orthorhombic Sr5Zr3Ti2O15 in Cmm2, No. 35; ML-r2SCAN shifted to the HSE06 gap; refractive index at 589 nm (along c): 2.1
LaRbNF in P4/nmm; ML-r2SCAN shifted to the HSE06 gap; refractive index at 589 nm (along c): 2.1